Note: every value here is a machine-learned estimate of the named method's result; none was calculated or measured. Some random noise has been added.

For the segregation energy (final minus initial energy as the dopant leaves the semiconductor interior for the best interface site) for Al on a host lattice site at the YZn3 (relaxed from COD 2106397)/Si(110) interface (remark: an idealized interface), the ML-r2SCAN value is -1.2 eV.
[ML-r2SCAN+rVV10] The work of separation (relaxed, with the impurity staying on whichever surface gives the lower energy) for a layer of Ta(110) on a substrate of MoSi2(001) (molybdenum disilicide structure) with F at 5.4 atoms per nm² sandwiched between them (remark: this method has passed no lab check, and failed one on pairs that react) is 1.8 J/m2.
In ML-r2SCAN, the best-site segregation energy (interface minus semiconductor interior) associated with one H atom in an interstitial position located at the Si(001)/amorphous Hf2La2O7 boundary (remark: an idealized interface; a learned potential made the glass) is -1.3 eV.
For reference, the ML-HSE06 neutral-pair binding energy for one C atom in an interstitial position and an extra Na atom between lattice sites side by side in In2O3 is -0.02 eV.
